Rough figures, taken from calculations and perturbed at random

baddeleyite-type HfO2, C at an O site next to Y on the Hf site
functional: approximate HSE06
0/-2 thermodynamic level below the CBM: 2.47 eV

4H-SiC, Sc substituting for Si beside substitutional P on the C sublattice
functional: approximate HSE06
binding energy (positive if they attract) (P_C(+1) + Sc_Si(-1) → P_C–Sc_Si(0)): 0.53 eV

monoclinic Ga2O3, In occupying one Ga site in the first coordination shell of the C_O substitutional defect
functional: approximate HSE06
transition level for -1/-2 relative to the VBM: 3.65 eV

zinc-blende InP, tin in place of one indium atom next to zinc on the indium site
functional: approximate HSE06
complex binding energy with E_F at the conduction band's bottom: 0.37 eV

Y2O3, Pd(i) in the +2 charge state, bixbyite, unpaired electrons: 2
functional: approximate HSE06
remark: If the spin changes on the way, to 0 unpaired electrons, the barrier in r2SCAN could be as low as 1.27 eV; If the spin changes on the way, to 0 unpaired electrons, the barrier in HSE06 could be as low as 1.28 eV
migration barrier (in all three dimensions): 2.25 eV

α-quartz SiO2 (P3221), complex of substitutional B on the Si sublattice and F replacing an O atom
functional: approximate HSE06
remark: B_Si–F_O(-2) has rearranged away from the named sites
energy lowering upon pairing, B_Si(-1) + F_O(-1) → B_Si–F_O(-2): -1.11 eV

GaSb (F-43m), Ti(i) in the +1 charge state, zinc-blende, unpaired electrons: 3
functional: approximate r2SCAN
remark: The search reached its limit of time before it had tried every likely hop, so a lower path is likelier than usual
energy barrier for diffusion (excluding formation) (in all three dimensions): 1.48 eV

α-Al2O3, single O interstitial next to a single Ga atom replacing Al
functional: approximate HSE06
0/-2 level, VBM-referenced: 4.36 eV

Cu2O (Pn-3m), Co interstitial [0], cuprite, unpaired electrons: 3
functional: approximate r2SCAN
remark: The search reached its limit of time before it had tried every likely hop, so a lower path is likelier than usual; Not every hop of the path was converged in the final supercell
hopping barrier for long-range diffusion (in all three dimensions): 0.66 eV

CuAu-I ordered InGaAs2 (P-4m2), first-neighbour pair formed by the Be_Ga substitutional defect and Zn on the Ga sublattice, an ordered alloy
functional: approximate HSE06
charge-conserving binding energy for Be_Ga(-1) + Zn_Ga(-1) → Be_Ga–Zn_Ga(-2): -0.13 eV

hafnon, HfSiO4, vacancy left by a missing O atom with Ti occupying one Hf site as its nearest neighbour
functional: approximate HSE06
charge-neutral pair binding energy: 0.58 eV

anatase TiO2, N on the O sublattice and a single Y atom replacing Ti on neighbouring sites
functional: approximate HSE06
remark: N_O–Y_Ti(+6) may not be converged; N_O–Y_Ti(+4) has rearranged away from the named sites; N_O–Y_Ti(+4) may not be converged; the host may rearrange around N_O–Y_Ti(+4); the host may rearrange around N_O–Y_Ti(+6)
transition level above valence band (+6/+4): 1.65 eV

SiGe (F-43m), Ru migration by the interstitial mechanism, ordered zinc-blende, charge 0, unpaired electrons: 2
functional: approximate HSE06
remark: The search reached its limit of time before it had tried every likely hop, so a lower path is likelier than usual
migration barrier (in all three dimensions): 0.82 eV

diamond cubic Si (Fd-3m), interstitial F atom and an interstitial F atom side by side
functional: approximate HSE06
association energy for F_i(-1) + F_i(+1) → F_i–F_i(0): 1.55 eV

zinc-blende ZnS (F-43m), one Al atom in place of a host Zn atom directly beside Na occupying one Zn site
functional: approximate HSE06
binding energy evaluated at the valence band's top: 0.36 eV

wurtzite AlN, Li occupying one Al site paired with one Hf atom in place of a host Al atom at nearest-neighbour distance
functional: approximate HSE06
0/-1 level, VBM-referenced: 1.18 eV

Y3Al5O12 (Ia-3d), interstitial P diffusion, garnet, charge -1
functional: approximate r2SCAN
remark: In r2SCAN a form with the displaced host atom further from the guest, or the host further rearranged, lies up to 0.3 eV below the lowest compact form
migration barrier (in all three dimensions): 0.28 eV

Hf0.5Zr0.5O2 in hafnia's polar orthorhombic form, with Hf and Zr in alternate (001) planes, Ga on Hf's site next to La on Zr's site
functional: approximate HSE06
remark: the host may rearrange around Ga_Hf–La_Zr(0)
neutral binding energy: 1.41 eV

wurtzite GaN, nearest-neighbor pair of tin substituting for gallium and manganese substituting for gallium
functional: approximate HSE06
binding energy for Mn_Ga(-1) + Sn_Ga(+1) → Mn_Ga–Sn_Ga(0): 0.87 eV

InGaZnO4 (P2/m), W on In's site next to a vacancy of In, an ordered alloy
functional: approximate HSE06
equilibrium binding energy at the conduction band's bottom: 2.79 eV

bixbyite In2O3, 1NN complex of one Mg atom in place of a host In atom with one W atom in place of a host In atom
functional: approximate HSE06
binding energy for E_F pinned at mid-gap: 1.62 eV

tetragonal SrTiO3, vacant oxygen site next to a vacancy on the titanium site
functional: approximate HSE06
remark: sensitive to the host's soft mode; the perfect host can distort, which the reference lacks; v_Ti can rearrange into a lower defect
binding energy for v_O(+2) + v_Ti(-4) → v_O–v_Ti(-2): 1.21 eV

cubic GaAs, As-on-Ga substitution with substitutional Ga on the As site as its nearest neighbour
functional: approximate HSE06
transition level above valence band (0/-2): 1.02 eV

bulk 2H-MoS2, mobile interstitial Fe, q = 0, unpaired electrons: 2
functional: approximate r2SCAN
remark: By the program's test, r2SCAN's top is a crossing of two electronic states, and not a smooth saddle; In r2SCAN, at the highest saddle, 1.0 electrons are in levels that lie above the host's conduction edge or under 0.15 eV below it, so they may be the host's, and the defect may not hold this charge there
kinetic barrier to long-range diffusion (within the (0 0 1) plane): 0.98 eV